Surrogate-model predictions

Calculations on P63/mmc ScTe(10-10) on Cmc21 Rb2Se3(110) with ML-r2SCAN+rVV10 (remark: this method failed a lab check: work of separation) yield a work of separation W_sep of 0.44 J/m^2. With ML-r2SCAN+rVV10, we obtain for the orthorhombic SrSn(010)/cubic BaF2(111) interface (remark: this method failed a lab check: work of separation) a work of separation W_sep of 0.5 J/m^2. With ML-r2SCAN+rVV10, we obtain for the cubic Rb2TeCl6(110)/cubic Ge(110) interface a work of separation W_sep of 0.58 J/m^2. With ML-r2SCAN+rVV10, we obtain for the tetragonal Ta4N5(001)/cubic SiC2N4(100) interface (remark: this method failed a lab check: work of separation) a work of separation W_sep of 2.03 J/m^2. With ML-r2SCAN+rVV10, we obtain for the tetragonal MgF2(100)/P-AuBr(001) interface a work of separation W_sep of 0.14 J/m^2. Calculations on the cubic HoTl(110)/hexagonal Ho(10-10) interface with ML-r2SCAN+rVV10 yield a work of separation W_sep of 2.07 J/m^2. Calculations on the hexagonal Ti(10-10)/α-Co2Si(001) interface with ML-r2SCAN+rVV10 yield a work of separation W_sep of 4.96 J/m^2. Calculations on the marcasite-type OsSb2(010)/rhombohedral BaSiF6(11-20) interface with ML-r2SCAN+rVV10 yield a work of separation W_sep of 0.26 J/m^2. With ML-r2SCAN+rVV10, we obtain for the rhombohedral Ti2O3(11-20)/B2 TmTl(111) interface a work of separation W_sep of 2.13 J/m^2. With ML-r2SCAN+rVV10, we obtain for Ta(110) on Y-ended YB2(0001) (aluminium diboride structure) (remark: this method has passed no lab check, and failed one on pairs that react) a work of separation W_sep of 2.85 J/m^2. Calculations on the cubic La(100)/orthorhombic ScGe2(010) interface with ML-r2SCAN+rVV10 yield a work of separation W_sep of 2.98 J/m^2. Calculations on the orthorhombic RuAs2(010)/scheelite-type CaZnF4(101) interface with ML-r2SCAN+rVV10 yield a work of separation W_sep of 0.72 J/m^2. With ML-r2SCAN+rVV10, we obtain for Cmcm YSi(111) on P-3m1 SrZn2P2(0001) (remark: this method failed a lab check: work of separation) a work of separation W_sep of 1.48 J/m^2. Calculations on R-3m B6P(10-11) on R3m CsGeI3(11-20) with ML-r2SCAN+rVV10 yield a work of separation W_sep of 1.44 J/m^2. With ML-r2SCAN+rVV10, we obtain for I41/amd YSi2(001) on Fm-3m Pd(110) a work of separation W_sep of 4.51 J/m^2. With ML-r2SCAN+rVV10, we obtain for the rhombohedral LiPb(10-11)/tetragonal CuGaS2(101) interface (remark: this method failed a lab check: work of separation) a work of separation W_sep of 1.28 J/m^2. Calculations on the cubic VN(100)/orthorhombic SrZnO2(001) interface with ML-r2SCAN+rVV10 (remark: this method failed a lab check: work of separation) yield a work of separation W_sep of 1.61 J/m^2. Calculations on P63/mcm Ti5Si3(10-10) on Im-3m Na(100) with ML-r2SCAN+rVV10 yield a work of separation W_sep of 1.2 J/m^2. Calculations on the hexagonal Re(0001)/monoclinic CuAl(001) interface with ML-r2SCAN+rVV10 yield a work of separation W_sep of 3.55 J/m^2. Calculations on the hexagonal Nb5N6(0001)/tetragonal Zr2Ni(110) interface with ML-r2SCAN+rVV10 yield a work of separation W_sep of 5 J/m^2. With ML-r2SCAN+rVV10, we obtain for the tetragonal FePd(001)/rutile-type IrO2(100) interface a work of separation W_sep of 5.14 J/m^2. Calculations on P42/mnm NiF2(101) on R-3 La4Ti3O12(01-12) with ML-r2SCAN+rVV10 yield a work of separation W_sep of 1.46 J/m^2. With ML-r2SCAN+rVV10, we obtain for the orthorhombic Nb3B4(001)/L12 PaIr3(100) interface a work of separation W_sep of 5.15 J/m^2. With ML-r2SCAN+rVV10, we obtain for the cubic LaZn(111)/cubic NdB6(111) interface a work of separation W_sep of 1.96 J/m^2.